Machine-learning estimates, not calculations

## α-quartz SiO2 (space group P3221), first-neighbour pair formed by a vacancy on the Si sublattice and Sb at a site normally held by Si
ML-estimated HSE06 results
equilibrium binding energy at the valence band's top: 1.52 eV

## 4H-silicon carbide, pair made of the vanadium interstitial and Cl substituting for C
surrogate HSE results
E<sub>b</sub> (positive if bound) for neutral pair from neutral constituents: 1.83 eV

## wurtzite GaN, iron atom occupying a gallium site paired with interstitial gallium
ML-predicted HSE06 results
binding energy of the 0 complex: 1.95 eV

## α-Al2O3, Mn on Al's site next to Zn on Al's site
ML-estimated HSE06 results
defect-pair binding energy for Mn_Al(-2) + Zn_Al(-1) → Mn_Al–Zn_Al(-3): -0.79 eV

## baddeleyite-type HfO2, nearest-neighbor pair of Sr at a Hf site and substitutional Mo on the Hf sublattice
ML-estimated HSE06 results
binding energy at E_F = the conduction band's bottom: -0.58 eV